Estimated by a model fitted to DFT

Within estimated HSE06, a F interstitial beside Fe substituting for Hf in baddeleyite-type HfO2 is found to have a binding energy (positive if they attract) (Fe_Hf(-1) + F_i(-1) → Fe_Hf–F_i(-2)) of -0.05 eV.
Within surrogate HSE06, Cd on C's site next to O on C's site in 4H-SiC is found to have an energy released by the reaction Cd_C(-2) + O_C(+2) → Cd_C–O_C(0) of 2.58 eV.